ML-r²SCAN+rVV10 gives a film of Cd(0001) on ZrC(001) (rock salt type) (remark: this method failed a lab check) a work of separation of 1.36 J m⁻².